NaSbP2O8 [C2/m, No. 12] by ML-r2SCAN+U (remark: without LO-TO splitting) => ω_max(Γ) 1268 cm^-1
In0.5625Ga0.4375As0.5625P0.4375/Ge0.625Si0.375 (substrate: Ge(110)) by ML-HSE06 with spin–orbit coupling (remark: this method failed a lab check) => CBO (second layer − the first layer) 0.04 eV
amorphous MgO-Al2O3-SiO2 (molar ratio 72.9:17.6:9.4) by ML-DFT (r2SCAN) (remark: a learned potential made the glass) => energy of formation -2.92 eV per atom
RuNaK2O5 [P31, No. 144], (10-10) surface by ML-r2SCAN+D4 => VBM depth below vacuum 3.76 eV